Surrogate-model predictions

Within ML-r²SCAN+rVV10, hexagonal LiPd(10-10) on a stannite Cu<sub>2</sub>CdGeTe<sub>4</sub>(001) substrate (remark: this method failed a lab check: work of separation) is found to have a W<sub>sep</sub> of 1.6 J/m².